Approximate values from a learned model for possibly hypothetical materials (not simulated directly).

ML-HSE06 + spin-orbit coupling predicts that the junction between InxAl1−xP (x = 0.6875) and AlAs1−xSbx (x = 0.1875), coherently strained to (110)-oriented Ge (remark: this method failed a lab check) has an electron barrier from the first layer into the second of -0.2 eV.
ML-HSE06 + spin-orbit coupling gives the junction between In0.0625Al0.9375As0.5625Sb0.4375 and InAs1−xPx (x = 0.1875), coherently strained to (001)-oriented GaAs (remark: this method failed a lab check) an electron barrier from the first layer into the second of -0.6 eV.
ML-HSE06 + spin-orbit coupling gives the junction between InxAl1−xSb (x = 0.375) and In0.625Ga0.375As0.6875Sb0.3125, coherently strained to (001)-oriented In0.5Ga0.5Sb (remark: this method failed a lab check) an electron barrier from the first layer into the second of -1.3 eV.
ML-HSE06 + spin-orbit coupling gives the junction between InxGa1−xAs (x = 0.3125) and GaAs, coherently strained to (001)-oriented In0.625Ga0.375Sb (remark: this method failed a lab check) an electron barrier from the first layer into the second of 0.1 eV.